formula; method; remark; work of separation [J/m²]
Cmcm Al2TiO5(010) on Fd-3m CoAl2O4(110); ML-r2SCAN+rVV10; this method failed a lab check; 2.02
film of Pt (001) on VB (111); ML-r2SCAN+rVV10; this method failed a lab check; 5.03